Surrogate-model predictions

Task: estimate the ML-predicted r2SCAN+rVV10 result for an orthorhombic SrZrO3 (010)/ZnIn2Se4 (001) junction.
Answer: work of separation 1 J/m^2

Task: estimate the ML-predicted r2SCAN+rVV10 result for a Ti5Si3 (10-11)/LaPt2 (110) junction.
Answer: work of separation 3.6 J/m^2